Surrogate-model predictions

{"compound": "ordered Hf0.5Zr0.5O2", "space_group": "Pc, monoclinic", "system": "defect pair of lanthanum substituting for zirconium and tantalum substituting for zirconium (La_Zr–Ta_Zr), an ordered alloy", "method": "ML-estimated hybrid DFT (HSE06)", "association energy for neutral pair from neutral constituents (energy cost of separating the pair) [eV]": 4.23}
{"compound": "ZnTe", "system": "interstitial antimony diffusion, q = +3", "method": "estimated DFT (r2SCAN)", "migration barrier [eV]": 1.15}